Estimates, from a fitted model

# ML-estimated bandgap [eV]; ML-estimated static dielectric constant ε(0); ML-estimated mean atomic volume [Å^3]
potassium calcium fluoride: 10.86 7.1 16.8
Mg6Sb7: 0.82 23 27
LiCa2Fe2As3: 0.32 21 19.3
AsH12C4Br: 5.06 4.1 11.2
BaCuLaSe3: 2.09 14 27
Cu2.207Zn1.045Sn0.702Ge0.3S4: 1.62 10 19.5
P-1 Co2Al0.4B1.6O5: 3.55 9 9.5
HoNaP2S6: 2.71 11 22